Approximate values: calculated results with some random noise added.

Here the work of separation for Au(111)/Ni2B(101) is given by approximate r²SCAN+rVV10 as about 3.06 J/m².
Density functional theory with approximate r²SCAN+rVV10 puts the work of separation for Cu3Au(111)/NiSi(210) at about 3.44 J/m².
The work of separation obtained with approximate r²SCAN+rVV10 for Lu2Sn2O7(110)/PbS(110) is 0.88 J/m².
Approximate r²SCAN+rVV10 work of separation for Zr9S2(101)/Ni2Si(001): about 3.84 J/m².
Note that the approximate r²SCAN+rVV10 work of separation for Cr(110)/IrP3(110) (remark: this method failed a lab check: work of separation) is about 3.76 J/m².
Checked the approximate r²SCAN+rVV10 work of separation for P63/mmc Ru(0001) on P6/mmm YSi2(11-20) and got 3.21 J/m².
The work of separation for ScPt(110)/Ga2AsP(100) [zincblende (110)] (remark: this method failed a lab check: work of separation), according to approximate r²SCAN+rVV10, is 1.95 J/m².
In the approximate r²SCAN+rVV10 description of Ag3Sn(100)/GdScO3(001) (remark: this method failed a lab check: work of separation), the work of separation is about 0.7 J/m².
Here the work of separation for AlAs(110)/cubic ZrO2(110) is given by approximate r²SCAN+rVV10 as 1.13 J/m².
For a two-layer LaTe2S slab (remark: this method failed a lab check: work of separation), the work of separation expected from approximate r²SCAN+rVV10 is about 0.54 J/m².
The predicted work of separation for RuAl(110) on BN(0001) (layered boron nitride structure) (remark: this method failed its lab check), using approximate r²SCAN+rVV10, is about 0.77 J/m².
If approximate r²SCAN+rVV10 is used for V2B3(010)/Ag2SiS3(001) (remark: this method failed a lab check: work of separation), the resulting work of separation is 2.10 J/m².
The entry for P63/mmc Pt2B(0001) on P63/mmc Zr(0001) records the approximate r²SCAN+rVV10 work of separation as about 4.5 J/m².
The work of separation obtained with approximate r²SCAN+rVV10 for Y(0001) on ZrO2(001) (tetragonal zirconia structure) (remark: this method failed its lab check) is about 2.49 J/m².
We report the approximate r²SCAN+rVV10 work of separation for trigonal Si3N4(10-10)/Zr3GeO8(101) as 2.98 J/m².
Approximate r²SCAN+rVV10 puts the work of separation for F-43m AlAs(110) on Pnma CaSnO3(001) at 1.80 J/m².
